* Hf(SO₄)(OH)₂ in Pnma: ML-r²SCAN low-frequency dielectric constant 8.9
* Pb2P2Se6 in R-3: ML-r2SCAN and r2SCAN+rVV10 low-frequency dielectric constant 26.1
* alpha-ZnAl₂S₄: ML-r²SCAN low-frequency dielectric constant 10.7
* CaMgTe₂ in R3̄m: ML-r2SCAN and r2SCAN+rVV10 low-frequency dielectric constant 14.6
* Rb2SnF6 in P1: ML-r²SCAN low-frequency dielectric constant 5.80
* Al12WCr3Te2O36 in Fdd2: ML-r²SCAN low-frequency dielectric constant 15.0
* Ni2ScAsO6 in P-1: ML-r2SCAN+U, with HSE06's ε∞ low-frequency dielectric constant 13.2
* Ba8Hf3Sb4O24 in Cmmm: ML-r²SCAN low-frequency dielectric constant 23.4
* MgTa₂N₄ in Cmcm: ML-r²SCAN low-frequency dielectric constant 165
* Ag₂LaGaF₆ in F222: ML-r²SCAN low-frequency dielectric constant 13.8
* B₂BiAs in P4̄m2: ML-r2SCAN and r2SCAN+rVV10 low-frequency dielectric constant 12.5
* Cd₂ZnGaSi₂P₅S in P1: ML-HSEsol low-frequency dielectric constant 10.6
* Cd2PoS in Amm2: ML-r2SCAN and r2SCAN+rVV10 low-frequency dielectric constant 12.5
* La₂HfO₅ in Cmcm: ML-r²SCAN low-frequency dielectric constant 14.5
* LiBe₄V₃N₈ in P4̄: ML-r²SCAN low-frequency dielectric constant 14.7
* SrGe₂B₂O₈ in Pnma: ML-r²SCAN low-frequency dielectric constant 7.3
* BaSO₄ in Cmcm: ML-r²SCAN low-frequency dielectric constant 7.9
* AgBaF6 in R-3: ML-r2SCAN and HSE06 low-frequency dielectric constant 9.2
* AgHg2BS4 in I-42m: ML-r²SCAN low-frequency dielectric constant 20.4
* Ag₃SiTe₃ in C2/m: ML-r2SCAN and r2SCAN+rVV10 low-frequency dielectric constant 13.2
* Zr₆O₁₁ in P1: ML-r2SCAN+U, with HSE06's ε∞ low-frequency dielectric constant 30.8
* AgIF₅ in P1̄: ML-r2SCAN and HSE06 low-frequency dielectric constant 7.6
* Sr₃Al₂O₆ in P2₁: ML-r2SCANh low-frequency dielectric constant 10.7
* RbNa2Al12Ni9O36 in P-1: ML-r2SCANh low-frequency dielectric constant 9.1
* Ag₃TiF₆ in P1̄: ML-r2SCAN+U, with HSE06's ε∞ low-frequency dielectric constant 9.6
* TlScO₃ in R3c: ML-r²SCAN low-frequency dielectric constant 22.5
* Zn3CoTaN4 in P1: ML-r²SCAN low-frequency dielectric constant 18.2
* CaSiN2 in Pmmn: ML-r²SCAN low-frequency dielectric constant 17.3
* KMg₃NiAs₇O₁₉ in I222: ML-r²SCAN low-frequency dielectric constant 7.9
* hydrohalite (NaCl·2H₂O): ML-r2SCAN and r2SCAN+rVV10 low-frequency dielectric constant 4.52
* C₃₂H₂₀Br₄N₆NiS₄ in P1̄: ML-r2SCAN+U+rVV10 and HSE06 low-frequency dielectric constant 4.20
* PtAuF₆ in P1̄: ML-r2SCAN and HSE06 low-frequency dielectric constant 5.62